Learned estimates of DFT results:

According to ML-r2SCAN with HSE06's shift, Si0.66P0.19Ga0.15O0.948N0.715 glass (remark: a learned potential made the glass; this method failed a lab check) has an estimated Tauc gap energy ET of 4.9 eV.